Surrogate-model predictions

{"compound": "C2/m CuAl(001) on P4/nmm Bi2OS2(001)", "method": "surrogate r2SCAN+rVV10", "remark": "this method failed a lab check: work of separation", "work of interfacial separation [J m-2]": 1}
{"compound": "Y2Ge2O7(001) [P43212] with a Hf2Si(001) [I4/mcm] overlayer", "method": "surrogate r2SCAN+rVV10", "remark": "this method failed a lab check: work of separation", "work of interfacial separation [J m-2]": 2.5}
{"compound": "CsBr(110) [Pm-3m] with a ZrTe(10-11) [P-6m2] overlayer", "method": "surrogate r2SCAN+rVV10", "remark": "this method failed a lab check: work of separation", "work of interfacial separation [J m-2]": 0.6}
{"compound": "RbNdSe2(10-14) [R-3m] with a TiB(210) [Pnma] overlayer", "method": "surrogate r2SCAN+rVV10", "remark": "this method failed a lab check: work of separation", "work of interfacial separation [J m-2]": 1.2}
{"compound": "MgTe2(100) [Pa-3] with a Mo3Ga(100) [Pm-3n] overlayer", "method": "surrogate r2SCAN+rVV10", "remark": "this method failed a lab check: work of separation", "work of interfacial separation [J m-2]": 2.5}
{"compound": "P4/mmm TaRu(101) on Pm-3m YPt3(100)", "method": "surrogate r2SCAN+rVV10", "work of interfacial separation [J m-2]": 5}
{"compound": "Pt(001) deposited on zinc blende-structured SiC(110)", "method": "surrogate r2SCAN+rVV10", "remark": "this method failed its lab check", "work of separation (WoS) [J m-2]": 3.9}
{"compound": "Cmcm LaRh(010) on Fd-3m MgAl2O4(100)", "method": "surrogate r2SCAN+rVV10", "remark": "this method failed a lab check: work of separation", "work of interfacial separation [J m-2]": 2.2}